Estimates from a network trained on simulations for materials that may not exist (not simulated directly).

Calculations on a bilayer of MnI$_{2}$ with ML-r2SCAN+rVV10 (remark: this method failed a lab check) yield a W$_{sep}$ of 0.20 J/m^2.
Calculations on a bilayer of MnSb$_{2}$Te$_{4}$ with ML-r2SCAN+rVV10 (remark: this method failed a lab check) yield a W$_{sep}$ of 0.31 J/m^2.
With ML-r2SCAN+rVV10, we obtain for a bilayer of RhNiTe$_{4}$ (remark: this method failed a lab check) a W$_{sep}$ of 0.74 J/m^2.
With ML-r2SCAN+rVV10, we obtain for a bilayer of GeIn$_{2}$Te$_{4}$ (remark: this method failed a lab check) a W$_{sep}$ of 0.29 J/m^2.
With ML-r2SCAN+rVV10, we obtain for a bilayer of AuI (remark: this method failed a lab check) a W$_{sep}$ of 0.26 J/m^2.
Calculations on a bilayer of SnCPH$_{3}$O$_{3}$ with ML-r2SCAN+rVV10 (remark: this method failed a lab check) yield a W$_{sep}$ of 0.21 J/m^2.
With ML-r2SCAN+rVV10, we obtain for bilayer MgCl2 (group 164) (remark: this method failed a lab check) a W$_{sep}$ of 0.17 J/m^2.
With ML-r2SCAN+rVV10, we obtain for a bilayer of WSSe (remark: this method failed a lab check) a W$_{sep}$ of 0.35 J/m^2.
Calculations on bilayer Bi4S3Se3 with ML-r2SCAN+rVV10 (remark: this method failed a lab check) yield a W$_{sep}$ of 0.29 J/m^2.
With ML-r2SCAN+rVV10, we obtain for a bilayer of HgCdPBr (remark: this method failed a lab check) a W$_{sep}$ of 0.36 J/m^2.
With ML-r2SCAN+rVV10, we obtain for a bilayer of Sn$_{2}$In$_{2}$S$_{5}$ (remark: this method failed a lab check) a W$_{sep}$ of 0.38 J/m^2.
With ML-r2SCAN+rVV10, we obtain for bilayer CaPSe3 (remark: this method failed a lab check) a W$_{sep}$ of 0.21 J/m^2.
With ML-r2SCAN+rVV10, we obtain for a bilayer of Nb$_{2}$SiS$_{2}$ (remark: this method failed a lab check) a W$_{sep}$ of 0.38 J/m^2.
With ML-r2SCAN+rVV10, we obtain for a bilayer of LuI$_{3}$ (remark: this method failed a lab check) a W$_{sep}$ of 0.18 J/m^2.
With ML-r2SCAN+rVV10, we obtain for a bilayer of TaPtTe$_{5}$ (remark: this method failed a lab check) a W$_{sep}$ of 0.35 J/m^2.
With ML-r2SCAN+rVV10, we obtain for a bilayer of Na$_{2}$Pt(OH)$_{6}$ (remark: this method failed a lab check) a W$_{sep}$ of 0.62 J/m^2.
With ML-r2SCAN+rVV10, we obtain for bilayer CoI2 (remark: this method failed a lab check) a W$_{sep}$ of 0.22 J/m^2.
Calculations on a bilayer of MnGa$_{2}$S$_{4}$ with ML-r2SCAN+rVV10 (remark: this method failed a lab check) yield a W$_{sep}$ of 0.30 J/m^2.
With ML-r2SCAN+rVV10, we obtain for a bilayer of Tl$_{2}$Te$_{5}$ (remark: this method failed a lab check) a W$_{sep}$ of 0.37 J/m^2.
With ML-r2SCAN+rVV10, we obtain for a bilayer of AuSe (remark: this method failed a lab check) a W$_{sep}$ of 0.40 J/m^2.
With ML-r2SCAN+rVV10, we obtain for a bilayer of TaPdSe$_{5}$ (remark: this method failed a lab check) a W$_{sep}$ of 0.36 J/m^2.
With ML-r2SCAN+rVV10, we obtain for a bilayer of IrSe$_{2}$ (remark: this method failed a lab check) a W$_{sep}$ of 0.61 J/m^2.
With ML-r2SCAN+rVV10, we obtain for a bilayer of PdNBr (remark: this method failed a lab check) a W$_{sep}$ of 0.27 J/m^2.
Calculations on a bilayer of NiPS$_{3}$ with ML-r2SCAN+rVV10 (remark: this method failed a lab check) yield a W$_{sep}$ of 0.28 J/m^2.
Calculations on a bilayer of PtI$_{2}$ with ML-r2SCAN+rVV10 (remark: this method failed a lab check) yield a W$_{sep}$ of 0.31 J/m^2.
Calculations on a bilayer of Nb$_{2}$HgS$_{6}$ with ML-r2SCAN+rVV10 (remark: this method failed a lab check) yield a W$_{sep}$ of 0.33 J/m^2.
Calculations on bilayer AuAgF4 with ML-r2SCAN+rVV10 (remark: this method failed a lab check) yield a W$_{sep}$ of 0.35 J/m^2.
With ML-r2SCAN+rVV10, we obtain for a bilayer of VAgAs$_{2}$Se$_{6}$ (remark: this method failed a lab check) a W$_{sep}$ of 0.31 J/m^2.
With ML-r2SCAN+rVV10, we obtain for a bilayer of CdCl$_{2}$ (remark: this method failed a lab check) a W$_{sep}$ of 0.18 J/m^2.
With ML-r2SCAN+rVV10, we obtain for a bilayer of TaC$_{4}$O$_{4}$F(H$_{2}$O)$_{2}$ (remark: this method failed a lab check) a W$_{sep}$ of 0.38 J/m^2.
Calculations on bilayer Nb2SeS2 with ML-r2SCAN+rVV10 (remark: this method failed a lab check) yield a W$_{sep}$ of 0.38 J/m^2.
With ML-r2SCAN+rVV10, we obtain for a bilayer of SnI$_{2}$ (remark: this method failed a lab check) a W$_{sep}$ of 0.19 J/m^2.